Zn2Fe3Ga9 (Cmcm); ML-DFT-r2SCAN; bulk modulus: 96 GPa
Hf3Si on amorphous Al2O3 with 7 O/nm² between them; ML-DFT-r2SCAN (remark: a learned potential made the glass; this method failed a lab check); effective work function: 3.6 eV
Cl6HfNi (P-31c); ML-DFT-HSE06; predicted band gap: 4.5 eV
amorphous Zr74Si26 oxynitride with 20% N; ML-r2SCAN with HSE06's shift (remark: a learned potential made the glass; this method failed a lab check); predicted Tauc gap: 3.9 eV
Bi4(P2Se6)3 (P-1), Br on Se's site, in the growth that favours it most; ML-r2SCAN+rVV10 with HSE06 band edges (remark: further charges may be stable); formation energy with Fermi level in mid gap: 0.7 eV
Pt3Si in contact with Ga2AsP(001); ML-DFT-r2SCAN; interface energy: 0.4 J/m²
Cl6KPbSc (P-31c); ML-r2SCAN+rVV10; shear modulus: 8 GPa
WNi8Al7 (Pmmm); ML-DFT-r2SCAN; energy of formation: -0.5 eV/atom